Learned estimates of DFT results for known or invented materials (not first-principles results):

Compound & Method & Remark & Result \\
\hline
junction between In$_{0.125}$Ga$_{0.875}$As$_{0.8125}$P$_{0.1875}$ and In$_{0.8125}$Al$_{0.1875}$As on GaAs$_{0.125}$Sb$_{0.875}$(110) & ML-HSE06 + spin-orbit coupling & this method failed a lab check & E$_{c}$(In$_{0.8125}$Al$_{0.1875}$As) - E$_{c}$(In$_{0.125}$Ga$_{0.875}$As$_{0.8125}$P$_{0.1875}$) 0.23 eV \\
junction between In$_{0.125}$Ga$_{0.875}$As$_{0.125}$P$_{0.875}$ and Si$_{0.9375}$Ge$_{0.0625}$ on GaAs(110) & ML-HSE06 + spin-orbit coupling & this method failed a lab check & E$_{c}$(Si$_{0.9375}$Ge$_{0.0625}$) - E$_{c}$(In$_{0.125}$Ga$_{0.875}$As$_{0.125}$P$_{0.875}$) -0.57 eV \\
junction between ZnSe$_{0.25}$Te$_{0.75}$ and MgSe on Zn$_{0.625}$Cd$_{0.375}$Se(001) & ML-HSE06 + spin-orbit coupling & this method failed a lab check & E$_{c}$(MgSe) - E$_{c}$(ZnSe$_{0.25}$Te$_{0.75}$) -0.10 eV \\
junction between GaSb and Al$_{0.0625}$Ga$_{0.9375}$As$_{0.4375}$Sb$_{0.5625}$ on InP(001) & ML-HSE06 + spin-orbit coupling & this method failed a lab check & E$_{c}$(Al$_{0.0625}$Ga$_{0.9375}$As$_{0.4375}$Sb$_{0.5625}$) - E$_{c}$(GaSb) -0.32 eV \\
junction between Al$_{0.1875}$Ga$_{0.8125}$As$_{0.25}$Sb$_{0.75}$ and Ga$_{0.1875}$Al$_{0.8125}$P$_{0.6875}$Sb$_{0.3125}$ on InP(001) & ML-HSE06 + spin-orbit coupling & this method failed a lab check & E$_{c}$(Ga$_{0.1875}$Al$_{0.8125}$P$_{0.6875}$Sb$_{0.3125}$) - E$_{c}$(Al$_{0.1875}$Ga$_{0.8125}$As$_{0.25}$Sb$_{0.75}$) -0.31 eV \\
In0.0625Al0.3125Ga0.625N/Al0.5Ga0.5N on GaN(0001) & ML-HSE06 + spin-orbit coupling & this method failed a lab check & E$_{c}$(Al$_{0.5}$Ga$_{0.5}$N) - E$_{c}$(In$_{0.0625}$Al$_{0.3125}$Ga$_{0.625}$N) 0.42 eV \\
junction between Al$_{0.125}$Ga$_{0.875}$As and In$_{0.375}$Al$_{0.625}$P on Si$_{0.25}$Ge$_{0.65625}$Sn$_{0.09375}$(110) & ML-HSE06 + spin-orbit coupling & this method failed a lab check & E$_{c}$(In$_{0.375}$Al$_{0.625}$P) - E$_{c}$(Al$_{0.125}$Ga$_{0.875}$As) 0.12 eV \\
Ge/Hg0.0625Zn0.9375Se on Ge(110) & ML-HSE06 + spin-orbit coupling & this method failed a lab check & E$_{c}$(Hg$_{0.0625}$Zn$_{0.9375}$Se) - E$_{c}$(Ge) -0.04 eV \\
junction between Al$_{0.8125}$Ga$_{0.1875}$As$_{0.625}$P$_{0.375}$ and AlSb on AlAs$_{0.875}$Sb$_{0.125}$(001) & ML-HSE06 + spin-orbit coupling & this method failed a lab check & E$_{c}$(AlSb) - E$_{c}$(Al$_{0.8125}$Ga$_{0.1875}$As$_{0.625}$P$_{0.375}$) 0.11 eV \\
Si0.9375Ge0.03125Sn0.03125/Si0.75Ge0.25 on GaAs(001) & ML-HSE06 + spin-orbit coupling & this method failed a lab check & E$_{c}$(Si$_{0.75}$Ge$_{0.25}$) - E$_{c}$(Si$_{0.9375}$Ge$_{0.03125}$Sn$_{0.03125}$) 0.11 eV \\
junction between In$_{0.5}$Ga$_{0.5}$P and In$_{0.3125}$Ga$_{0.6875}$P on In$_{0.375}$Al$_{0.625}$As(001) & ML-HSE06 + spin-orbit coupling & this method failed a lab check & E$_{c}$(In$_{0.3125}$Ga$_{0.6875}$P) - E$_{c}$(In$_{0.5}$Ga$_{0.5}$P) 0.05 eV \\
junction between Zn$_{0.3125}$Cd$_{0.6875}$Se and Al$_{0.8125}$Ga$_{0.1875}$As$_{0.75}$Sb$_{0.25}$ on GaAs(001) & ML-HSE06 + spin-orbit coupling & this method failed a lab check & E$_{c}$(Al$_{0.8125}$Ga$_{0.1875}$As$_{0.75}$Sb$_{0.25}$) - E$_{c}$(Zn$_{0.3125}$Cd$_{0.6875}$Se) 0.76 eV \\
InAs/Zn0.25Cd0.125Mg0.625Se on InP(001) & ML-HSE06 + spin-orbit coupling & this method failed a lab check & E$_{c}$(Zn$_{0.25}$Cd$_{0.125}$Mg$_{0.625}$Se) - E$_{c}$(InAs) 0.96 eV \\
junction between Si$_{0.40625}$Ge$_{0.59375}$ and In$_{0.1875}$Ga$_{0.8125}$As on Si$_{0.03125}$Ge$_{0.96875}$(110) & ML-HSE06 + spin-orbit coupling & this method failed a lab check & E$_{c}$(In$_{0.1875}$Ga$_{0.8125}$As) - E$_{c}$(Si$_{0.40625}$Ge$_{0.59375}$) -0.07 eV \\
junction between In$_{0.3125}$Al$_{0.6875}$P and GaP on GaAs(001) & ML-HSE06 + spin-orbit coupling & this method failed a lab check & E$_{c}$(GaP) - E$_{c}$(In$_{0.3125}$Al$_{0.6875}$P) 0.03 eV \\
In0.0625Al0.25Ga0.6875As/GaAs0.375P0.625 on In0.3125Al0.6875P(001) & ML-HSE06 + spin-orbit coupling & this method failed a lab check & E$_{c}$(GaAs$_{0.375}$P$_{0.625}$) - E$_{c}$(In$_{0.0625}$Al$_{0.25}$Ga$_{0.6875}$As) 0.10 eV \\